# Values estimated by a neural network for possibly hypothetical materials

When the calcium (001)–Zr-ended orthorhombic perovskite-type calcium zirconate (010) interface is calculated with ML-r2SCAN+rVV10 (remark: this method failed a lab check), the work of separation is 1.44 J m-2. When a-Ge–Te–S (49 at.% Ge, 5 at.% Te and 46 at.% S) is calculated with ML-HSE06 hybrid DFT (remark: a learned potential made the glass), the estimated E_gap (excl. tail states) is 1.99 eV. We ran ML-r2SCAN+rVV10 on a two-layer Ni5As2Pd4 slab (remark: this method failed a lab check) and found that its work of separation is 0.450 J m-2. When the (001) surface of DyPd2Zn2 in Fddd is calculated with ML-r2SCAN meta-GGA, the γ_surf is 1.22 J m-2.